Surrogate-model predictions

| formula | functional | remark | W_sep [J/m2] |
|---|---|---|---|
| P213 CoSi(110) on Im-3m Ra(110) | estimated r2SCAN+rVV10 | - | 2 |
| Ce(001) on LaScO3(010) (orthorhombic perovskite structure) | estimated r2SCAN+rVV10 | this method failed a lab check: a work of adhesion's change between two substrates | 2.23 |
| Pm-3m ErMg(111) on Pm-3m LaPd3(111) | estimated r2SCAN+rVV10 | - | 2.68 |
| P63/mmc Re(0001) on P4/nmm CaHBr(001) | estimated r2SCAN+rVV10 | this method failed a lab check: work of separation | 0.32 |
| ZrC(100) on top of ZrSiO₄(110) | estimated r2SCAN+rVV10 | this method failed a lab check: work of separation | 0.7 |
| InGaO₃(0001) on top of PbTi₃O₇(001) | estimated r2SCAN+rVV10 | - | 1.15 |
| C2/m TaSb2(20-1) on P63mc AlN(11-20) | estimated r2SCAN+rVV10 | this method failed a lab check: work of separation | 0.89 |
| TiGa₃(001) on top of Ag₂O(100) | estimated r2SCAN+rVV10 | this method failed a lab check: work of separation | 3.98 |
| NdGa₂(101̄2) on top of tetragonal BaTiO₃(110) | estimated r2SCAN+rVV10 | this method failed a lab check: work of separation | 1.81 |
| CoAl(110)/MgTiO₃(101̄4) interface | estimated r2SCAN+rVV10 | this method failed a lab check: a work of adhesion's change between two substrates | 1.3 |
| NiAl(110) on top of SrGa₄O₇(110) | estimated r2SCAN+rVV10 | this method failed a lab check: work of separation | 1.79 |
| RbLaSe₂(101̄4) on top of CuInTe₂(110) | estimated r2SCAN+rVV10 | - | 0.41 |